Surrogate-model predictions

Q: What does ML-predicted r²SCAN+rVV10 give for the P42/mnm IrO2(110)/F-43m CdSe(100) interface (remark: this method failed a lab check: work of separation)?
A: The separation work is 1.64 J m-2.

Task: estimate the ML-predicted r²SCAN+rVV10 result for Pnma Ba3GeO(010) on Fm-3m MgSe(100).
Answer: separation work 0.85 J m-2

Q: What does ML-predicted r²SCAN+rVV10 give for Fm-3m Na2S(111) on P4/nmm SmSF(001)?
A: The separation work is 0.39 J m-2.

Q: What does ML-predicted r²SCAN+rVV10 give for Fm-3m ThO2(111) on P4/nmm PbClF(001)?
A: The separation work is 0.37 J m-2.

Q: What does ML-predicted r²SCAN+rVV10 give for the Cmcm Nb2B3(010)/P21/m MoTe2(001) interface?
A: The separation work is 1.83 J m-2.

Q: What does ML-predicted r²SCAN+rVV10 give for the Pm-3m PrHg(110)/Im-3m W(111) interface?
A: The separation work is 3.03 J m-2.

Task: estimate the ML-predicted r²SCAN+rVV10 result for the P4132 Nb3Al2C(100)/I41md NbAs(001) interface.
Answer: separation work 4.54 J m-2

Task: estimate the ML-predicted r²SCAN+rVV10 result for Pnma K2SO4(100) on Pbcm PbO(100).
Answer: separation work 0.27 J m-2

Q: What does ML-predicted r²SCAN+rVV10 give for P63/mmc Mg(10-11) on I4/mcm Ni2B(101)?
A: The separation work is 2.98 J m-2.

Q: What does ML-predicted r²SCAN+rVV10 give for the P6222 NbGe2(10-10)/Immm Nb3B4(101) interface?
A: The separation work is 3.88 J m-2.

Task: estimate the ML-predicted r²SCAN+rVV10 result for Pm-3m Ba3SnO(110) on P63/mmc MoTe2(0001) (remark: this method failed a lab check: work of separation).
Answer: separation work 0.56 J m-2

Task: estimate the ML-predicted r²SCAN+rVV10 result for the C2/m CuAl(11-2)/Cmcm YBO3(100) interface (remark: this method failed a lab check: work of separation).
Answer: separation work 1.62 J m-2